# Surrogate-model predictions

crystal, space group, functional, shear modulus G [GPa]
V7GaAs2Pt4W4, P4/nmm, ML-r²SCAN, 83